Surrogate-model predictions

We ran ML-estimated HSE06 on the N-on-O substitution next to a single In atom replacing Zr in monoclinic ZrO2 (remark: shallow levels aren't counted) and found that its +2/+1 thermodynamic level (from VBM) is 1.82 eV.
When the first-neighbour pair formed by W on the Hf sublattice and a single C atom replacing Hf in monoclinic HfO2 (space group P21/c) is calculated with ML-predicted HSE06, the binding energy of the complex formed via C_Hf(-2) + W_Hf(-1) → C_Hf–W_Hf(-3) is 0.67 eV.
We ran estimated HSE06 on C on N's site next to interstitial O in wurtzite GaN (space group P63mc) (remark: shallow levels aren't counted) and found that its energy of the +4/+3 transition above the valence band top is 0.2 eV.
We ran ML-HSE06 on the Ba_Sn-V_Sn complex in romarchite (SnO) and found that its binding energy when E_F lies at mid-gap is 0.55 eV.
We ran ML-estimated HSE06 on the N_O-Ta_Al pair in α-Al2O3 and found that its pair binding energy for a Fermi level at the conduction band's bottom is -0.65 eV.
When a N_i interstitial beside a Ba atom occupying a Zn site in wurtzite ZnO (space group P63mc) is calculated with estimated HSE06 (remark: shallow levels aren't counted), the +2/+1 level below the conduction band minimum is 2.05 eV.
We ran ML-estimated HSE06 on F on Si's site next to interstitial Cl in 3C-SiC (space group F-43m) and found that its fixed-charge binding energy for F_Si(0) + Cl_i(-1) → F_Si–Cl_i(-1) is 3.4 eV.
We ran ML-HSE06 on interstitial N beside Sc in place of one Si atom in diamond cubic Si and found that its binding energy, neutral complex from neutral partners is 1.68 eV.
When the Br_O-V_O complex in α-quartz SiO2 is calculated with ML-HSE06, the neutral binding energy is 1.11 eV.
We ran surrogate r2SCAN on S_O bound to a nearest-neighbour O vacancy carrying total charge 0 in BeO (space group P63mc) (wurtzite) and found that its rate-limiting migration barrier is 5.08 eV.
We ran ML-HSE06 on a Li interstitial beside Zr on the B site in hexagonal BN (remark: shallow levels aren't counted) and found that its ε(+1/0) above the valence band maximum is 3.05 eV.
We ran ML-estimated HSE06 on the Ni_Ti-Cl_i pair in anatase (TiO2) (remark: shallow levels aren't counted) and found that its position of the -1/-2 level above the VBM is 2.96 eV.
We ran ML-estimated HSE06 on the S monovacancy and N on the S sublattice on neighbouring sites in 2H-MoS2 (remark: shallow levels aren't counted) and found that its transition level above valence band (0/-1) is 0.62 eV.
We ran surrogate HSE06 on interstitial K adjacent to the V_Ca defect in fluorite CaF2 and found that its reaction energy gain for v_Ca(-1) + K_i(+1) → v_Ca–K_i(0) is 1.83 eV.
When the F_O-Zr_Ga complex in β-Ga2O3 (space group C2/m) is calculated with ML-predicted HSE06, the binding energy evaluated at the conduction band's bottom is -0.62 eV.
When the Fe interstitial as a nearest neighbour of S at a site normally held by N in beta-Si3N4 (space group P63/m) is calculated with ML-predicted HSE06 (remark: shallow levels aren't counted), the transition level below conduction band (-2/-3) is 0.19 eV.
We ran ML-estimated HSE06 on I on O's site next to Mg on Hf's site in Hf0.5Zr0.5O2 in hafnia's polar orthorhombic form, with Hf and Zr in alternate (001) planes (remark: shallow levels aren't counted) and found that its +5/+3 level, VBM-referenced is 0.65 eV.
We ran estimated HSE06 on gallium substituting for sulfur paired with magnesium on the tungsten site in 2H-WS2 (space group P63/mmc) and found that its energy gain upon Ga_S(0) + Mg_W(-1) → Ga_S–Mg_W(-1) is 1.56 eV.
We ran ML-predicted HSE06 on one I atom in place of a host O atom as a nearest neighbour of a single Hf atom replacing Al in rhombohedral LaAlO3 (remark: shallow levels aren't counted) and found that its +2/+1 level, VBM-referenced is 5.29 eV.
We ran ML-predicted HSE06 on Cl in place of one N atom next to a Li_Al substitution in w-AlN (remark: shallow levels aren't counted) and found that its location of ε(+2/+1) above the valence band edge is 0.28 eV.
We ran estimated HSE06 on the 1NN complex of a vacant In site with the Co_i defect in cubic In2O3 (remark: shallow levels aren't counted) and found that its transition level for +1/0 relative to the VBM is 1.56 eV.
When the 1NN complex of H at an interstitial site with Hf on the Si sublattice in Si2N2O (space group Cmc21) is calculated with ML-predicted HSE06 (remark: shallow levels aren't counted), the transition level for -1/-3 relative to the VBM is 6.61 eV.
When Ta migration by the interstitial mechanism in ZnTe (space group F-43m) (zinc-blende, charge +4) is calculated with ML-r2SCAN, the migration barrier is 1.73 eV.